Approximate values from a learned model for known or invented materials (not first-principles results).

With ML-DD-r2SCANH with spin-orbit coupling, we obtain for RaSiO₃ [#14] a predicted band gap of 7.77 eV.

Calculations on NiN₂ [#20] with ML-HSE06 yield a predicted band gap of 0.64 eV.

Calculations on CdInAlO₄ [#74] with ML-PBE0 yield a predicted band gap of 3.96 eV.

Calculations on SrAu₄O₈ [#166] with ML-HSE06 yield a predicted band gap of 0.36 eV.

Calculations on LiCrNpS4 [Imma] with ML-G0W0 with spin-orbit coupling yield a predicted band gap of 1.88 eV.

Calculations on FeCuSi [Fd-3m] with ML-evGW0 yield a predicted band gap of 0.13 eV.

With ML-GW (G₀W₀@r2SCAN), we obtain for Na₇TlCl₈ [#9] a predicted band gap of 6.05 eV.

With ML-HSE06, we obtain for K₂CaPoS₄ [#10] a predicted band gap of 2.52 eV.